Approximate values from a learned model (not calculations):

With ML-r²SCAN+rVV10, we obtain for the (11-20) facet of GaInGeSiAs2 (space group No. 186) a VBM depth below vacuum of 5.04 eV.

Calculations on the (10-13) surface of Mg2Be21In7Pd9 (space group P6/mmm) with ML-r²SCAN yield an E_vac − EF of 4.37 eV.

Calculations on ThP5 (space group No. 2) with ML-r²SCAN yield a hole effective mass of 0.88 m_e.

With ML-r²SCAN with HSE06 band edges, we obtain for a molybdenum antisite on the thorium site (MoTh) in K4ThMo4O16 (space group No. 15) (Δμ at the growth limit of lowest defect ΔHf) (remark: further charges may be stable) a defect formation energy E^f for a mid-gap Fermi level of 1.39 eV.

With ML-r²SCAN, we obtain for Y2Ag3SbTe6 (space group No. 12) an electron effective mass of 0.35 m_e.

With ML-r²SCAN, we obtain for the (010) facet of Sn2GeAs4 (space group No. 7) a VBM depth below vacuum of 5.01 eV.

With ML-r²SCAN+rVV10, we obtain for the (11-20) surface of ZnIn4P4Se (space group R3m) a VBM depth below vacuum of 5.45 eV.

With ML-r²SCAN+rVV10, we obtain for the (10-14) surface of GaMo4S8 (space group R3m) a specific surface energy of 0.72 J m⁻².

Calculations on a face-centered cubic Pd(111)/monoclinic InGa3N4(010) [wurtzite (11-20)] Schottky contact with ML-r²SCAN+rVV10 with HSE06 band edges (remark: this method failed a lab check) yield a φBn of 0.75 eV.

With ML-r²SCAN+rVV10, we obtain for hexagonal ScAl3C3(0001) covered by tetragonal NbAs(101) (remark: this method failed a lab check) a work of separation of 1.97 J m⁻².

Calculations on NdIn7Hf8N16 (space group No. 166) with ML-r²SCAN yield a shear modulus of 74 GPa.

Calculations on Mg2Rh4AlGe (space group No. 150) with ML-r²SCAN yield a shear modulus of 90 GPa.

Calculations on Fr8Na4Yb3TlF24 (space group No. 63) with ML-r²SCAN yield an electron effective mass of 43 m_e.

Calculations on YNbO4 (yttrium orthoniobate) (space group No. 13) with ML-r²SCAN yield a compression modulus of 159 GPa.

Calculations on cubic Ge(110) with a cubic Cs2TeBr6(111) overlayer with ML-r²SCAN+rVV10 with HSE06 band edges yield a valence-band offset (Cs2TeBr6 minus Ge) of -1.89 eV.

Calculations on ZrGe2O6 (space group No. 162) (temperature: 300) with ML-r²SCAN yield a κL (avg., isotopically pure, 300 K, r2SCAN-BTE) of 17.9 W/mK.

Calculations on a β-Al1.25In0.25Ga0.5O3/β-Ga0.5Al1.5O3 heterostructure grown on β-In2O3(010) with an ML model of a dielectric-dependent hybrid+SOC (remark: this method failed a lab check) yield a valence-band offset (β-Al1.25In0.25Ga0.5O3 minus β-Al1.5Ga0.5O3) of 0.05 eV.

With ML-r²SCAN, we obtain for CaMn2Al9Au8 (space group No. 71) a compression modulus of 109 GPa.

With ML-r²SCAN+U, we obtain for the (10-11) facet of NiHf2O6 (space group No. 150) a VBM depth below vacuum of 6.74 eV.

Calculations on chromium incorporated on the gallium sublattice (CrGa) in Ga7BN8 (space group No. 8) with ML-HSE06 (remark: further charges may be stable) yield a charge-state transition level (-/0) referenced to the VBM of 2.92 eV.

Calculations on the (010) facet of AgIrSnPdTe4 (space group No. 47) with ML-r²SCAN yield a specific surface energy of 0.37 J m⁻².

With ML-PBEsol, we obtain for the (100) surface of Ca2Cu4As3P (space group P-4m2) an E_vac − EF of 4.20 eV.

With ML-r²SCAN on a learned potential's paths, we obtain for Ba migration by the interstitial mechanism in Ba4IrO6 (space group R-3c) (path: the easiest) a migration energy ΔEm of 0.59 eV.

With an ML model of the study of adsorption in HSE06 (starting from r²SCAN's structures), we obtain for the (114) facet of SrCu2Sb2 (space group No. 139) an O adsorption energy (HSE06) of 0.42 eV.